Estimates for ideal, clean interfaces

cubic TbHg(100) on a hexagonal Zr₅Si₃(101̄0) substrate by ML-estimated r2SCAN+rVV10 → work of separation 2.98 J/m²
P63/mmc V2AlC(0001) on Pm-3m HoRh(110) by ML-estimated r2SCAN+rVV10 → work of separation 3.75 J/m²
R-3m Sb2Te2Se(0001) on Pnma Cd2GeAs4(100) by ML-estimated r2SCAN+rVV10 → work of separation 0.35 J/m²
P63/mmc Hf(10-11) on Fm-3m DyH2(111) by ML-estimated r2SCAN+rVV10 → work of separation 2.15 J/m²
α-V₃S(100) on a fcc Pb(110) substrate by ML-estimated r2SCAN+rVV10 → work of separation 1.89 J/m²
orthorhombic SrNbO₃(100) on a rock-salt LiF(100) substrate by ML-estimated r2SCAN+rVV10 (remark: this method failed a lab check: work of separation) → work of separation 0.57 J/m²
B2 VTc(111) on a cubic PbSe(111) substrate by ML-estimated r2SCAN+rVV10 (remark: this method failed a lab check: work of separation) → work of separation 2.69 J/m²
cubic ScPt₃(110) on a monoclinic ZrTe₃(101̄) substrate by ML-estimated r2SCAN+rVV10 → work of separation 2.51 J/m²
monoclinic ZrO₂(111̄) on a cubic RbBr(100) substrate by ML-estimated r2SCAN+rVV10 → work of separation 0.43 J/m²
Fm-3m Co2FeAl(110) on P63/mmc ZrNi3(10-10) by ML-estimated r2SCAN+rVV10 → work of separation 4.22 J/m²
tetragonal CuAu(110) on a tetragonal TiGa₃(112) substrate by ML-estimated r2SCAN+rVV10 → work of separation 2.54 J/m²
cubic NiAl(111) on a tetragonal Ba₃In₂O₆(001) substrate by ML-estimated r2SCAN+rVV10 (remark: this method failed a lab check: work of separation) → work of separation 1.7 J/m²
hexagonal MgB₂(101̄1) on a rhombohedral MgTiO₃(0001) substrate by ML-estimated r2SCAN+rVV10 (remark: this method failed a lab check: work of separation) → work of separation 1.16 J/m²
tetragonal Zr₃Si(110) on a cubic ZrB₁₂(100) substrate by ML-estimated r2SCAN+rVV10 → work of separation 5.05 J/m²
tetragonal YSi₂(001) on a cubic Sc₃InN(100) substrate by ML-estimated r2SCAN+rVV10 → work of separation 2.45 J/m²
trigonal Sb₂Te(0001) on a rhombohedral Bi₂Te₂S(0001) substrate by ML-estimated r2SCAN+rVV10 (remark: this method failed a lab check: work of separation) → work of separation 0.36 J/m²
tetragonal FePt(001) on a tetragonal Ta₂Si(101) substrate by ML-estimated r2SCAN+rVV10 → work of separation 4.54 J/m²
Fm-3m NaBr(100) on Pm-3m Ca3BiN(100) by ML-estimated r2SCAN+rVV10 → work of separation 0.5 J/m²
Ce(111) on Mo₅Si₃(101) by ML-estimated r2SCAN+rVV10 (remark: this method has passed no lab check, and failed one on pairs that react) → work of separation 3.41 J/m²
hexagonal V₂AlC(0001) on a cubic LaPd₃(111) substrate by ML-estimated r2SCAN+rVV10 → work of separation 3.65 J/m²
Cmcm ScGe2(010) on R-3m Ba3As2O8(01-12) by ML-estimated r2SCAN+rVV10 (remark: this method failed a lab check: work of separation) → work of separation 1.09 J/m²
R-3c LaCuO3(10-14) on P42/nmc Nb4O5(100) by ML-estimated r2SCAN+rVV10 → work of separation 4.87 J/m²
P4/mbm YB4(100) on P-3m1 Ge2As2Te5(0001) by ML-estimated r2SCAN+rVV10 (remark: this method failed a lab check: work of separation) → work of separation 1.87 J/m²
Pm-3m SrHg(100) on I4/mcm CuAl2(101) by ML-estimated r2SCAN+rVV10 → work of separation 1.81 J/m²
cubic Ca(111) on a rhombohedral RbLuS₂(0001) substrate by ML-estimated r2SCAN+rVV10 (remark: this method failed a lab check: work of separation) → work of separation 0.17 J/m²
Pnma GeS(100) on P-421m AgYTe2(101) by ML-estimated r2SCAN+rVV10 → work of separation 0.31 J/m²
cubic TiRu(111) on an orthorhombic Zr₃AlN(001) substrate by ML-estimated r2SCAN+rVV10 → work of separation 4.08 J/m²
wurtz-stannite Cu₂HgSiS₄(010) on a monoclinic BiVO₄(110) substrate by ML-estimated r2SCAN+rVV10 → work of separation 0.4 J/m²
R-3m B6O(01-12) on I4/mcm Ba3SiO5(001) by ML-estimated r2SCAN+rVV10 → work of separation 1.71 J/m²
cubic V₃Sb(111) on a rhombohedral Pt₂Te₃(0001) substrate by ML-estimated r2SCAN+rVV10 → work of separation 2.32 J/m²
Fm-3m HfC(100) on I-42d AgAlTe2(101) by ML-estimated r2SCAN+rVV10 (remark: this method failed a lab check: work of separation) → work of separation 1.02 J/m²
rhombohedral Ni₃S₂(101̄1) on a trigonal MgAl₂C₂(0001) substrate by ML-estimated r2SCAN+rVV10 (remark: this method failed a lab check: work of separation) → work of separation 1.41 J/m²